Surrogate-model predictions

Cl on S's site next to Sb on Zn's site in zinc-blende ZnS [F-43m] was studied in ML-HSE06, where its Eb for neutral pair from neutral constituents (positive means attraction) equals 1.82 eV.
A C dopant on an O site adjacent to a Re dopant on a Si site (C_O–Re_Si) in α-quartz silicon dioxide [P3₂21] was studied in surrogate HSE06, where its Eb for C_O⁰ + Re_Si⁰ -> (C_O–Re_Si)⁰ (positive means attraction) equals 3.24 eV.
Within estimated HSE06, an Al dopant on a Hf site adjacent to the Cr interstitial (Al_Hf–Crᵢ) in polar orthorhombic hafnium dioxide [Pca2₁] (remark: shallow levels aren't counted) is found to have an E(+3/+2) - E_VBM of 1.67 eV.
A Ba dopant on a Zr site adjacent to a Cl dopant on an O site (Ba_Zr–Cl_O) in m-zirconium oxide was studied in surrogate HSE06 (remark: shallow levels aren't counted), where its E(-1/-2) - E_VBM equals 5.07 eV.
Within ML-estimated HSE06, N on O's site next to Na on Al's site in theta-Al2O3 [C2/m] is found to have an Eb for N_O⁺² + Na_Al⁰ -> (N_O–Na_Al)⁺² (positive means attraction) of 3.92 eV.
Interstitial Pd (Pdᵢ) diffusion in garnet Y₃Al₅O₁₂ (q=0) was studied in estimated r2SCAN, where its migration barrier equals 0.59 eV.
Interstitial Br (Brᵢ) diffusion in rutile stannic oxide (q=-1) was studied in ML-estimated r2SCAN, where its migration barrier equals 0.39 eV.
Within ML-HSE06, a Zn antisite on the Ga site adjacent to an O interstitial (Zn_Ga–Oᵢ) in monoclinic IGZO (InGaZnO₄) [P2/m] (ordered arrangement of the alloy atoms) (remark: shallow levels aren't counted) is found to have an E_CBM - E(+1/0) of 2.63 eV.
A Sn dopant on a Ga site adjacent to a W dopant on a Ga site (Sn_Ga–W_Ga) in monoclinic gallia was studied in ML-estimated HSE06, where its Eb for Sn_Ga⁺¹ + W_Ga⁰ -> (Sn_Ga–W_Ga)⁺¹ (positive means attraction) equals -0.06 eV.
Within ML-HSE06, a Cd dopant on a Mg site adjacent to a Sc dopant on a Mg site (Cd_Mg–Sc_Mg) in B1 magnesia is found to have an Eb for Cd_Mg⁻¹ + Sc_Mg⁰ -> (Cd_Mg–Sc_Mg)⁻¹ (positive means attraction) of 0.51 eV.
A B dopant on an In site adjacent to a Be dopant on an In site (B_In–Be_In) in cubic indium sesquioxide was studied in estimated HSE06, where its Eb for B_In⁺¹ + Be_In⁺¹ -> (B_In–Be_In)⁺² (positive means attraction) equals 0.61 eV.
Interstitial Sn (Snᵢ) diffusion in bixbyite scandium(III) oxide (q=+2) was studied in ML-predicted HSE06, where its migration barrier equals 1.56 eV.
A Li dopant on a W site adjacent to a Sn dopant on a W site (Li_W–Sn_W) in 2H-tungsten disulphide [P6₃/mmc] was studied in ML-HSE06, where its Eb for Li_W⁻¹ + Sn_W⁻² -> (Li_W–Sn_W)⁻³ (positive means attraction) equals -0.01 eV.
An Al dopant on a Hf site adjacent to a Hf interstitial (Al_Hf–Hfᵢ) in hafnon (hafnium orthosilicate) was studied in ML-estimated HSE06, where its Eb for Al_Hf⁻¹ + Hfᵢ⁻¹ -> (Al_Hf–Hfᵢ)⁻² (positive means attraction) equals 0.53 eV.
B on In's site next to P on In's site in zinc-blende InP [F-43m] was studied in ML-HSE06, where its Eb for EF at the CBM (positive means attraction) equals 0.22 eV.
The Cl interstitial adjacent to the Na interstitial (Clᵢ–Naᵢ) in diamond cubic silicon [Fd3̄m] was studied in ML-estimated HSE06, where its Eb for neutral pair from neutral constituents (positive means attraction) equals 0.6 eV.